MgAsO<sub>3</sub> (space group P-1), neutral As vacancy, As-rich | ML-DFT (r2SCAN) | E<sub>form</sub>: 6.4 eV
(001)-oriented SrCa<sub>2</sub>Be<sub>2</sub>MgSi<sub>3</sub> surface (space group Cmcm) | ML-DFT (LDA) | surface energy γ: 1.1 J m⁻²
Ag(111) (Fm-3m) deposited on InPO<sub>4</sub>(001) (Cmcm) | ML-r2SCAN+rVV10 (remark: this method failed a lab check) | work of interfacial separation: 1.3 J m⁻²
Nb in the Ir matrix (T = 700 K) | ML-DFT (r2SCAN) | ΔG<sub>seg</sub> (bulk → GB): -0.3 eV
Y<sub>2</sub>NiPtAl<sub>4</sub> (space group Amm2) | ML-DFT (r2SCAN) | bulk modulus B: 101 GPa
Rb3SrAm2O9 (space group Cm) | ML-DFT (r2SCAN) | hole effective mass m<sub>p</sub>*: 9 m_0
Ti (titanium) (space group P6<sub>3</sub>/mmc), dilute limit of Ru doping | ML-DFT (r2SCAN) | enthalpy of dissolution of the solute from its elemental form: -0.2 eV
ThZrSi<sub>3</sub>Sn<sub>3</sub>S<sub>8</sub> (space group P-1) | ML-DFT (r2SCAN) | bulk modulus B: 28 GPa
SSe5 (space group Cm) | ML-r2SCAN+rVV10 | hole effective mass m<sub>p</sub>*: 0.8 m_0
Si<sub>30.1</sub>Sr<sub>5.7</sub>O<sub>60.3</sub>N<sub>3.8</sub> glass | ML-DFT (r2SCAN) (remark: a learned potential made the glass) | ε(0): 5.8
LaB<sub>6</sub>(111) (calcium hexaboride structure) with a K(110) overlayer | ML-r2SCAN+rVV10 (remark: this method failed a lab check) | work of separation (WoS): 0.7 J m⁻²
NaSbP<sub>2</sub>S<sub>6</sub> (space group P2<sub>1</sub>/c) | ML-DFT (r2SCAN) | static k value: 17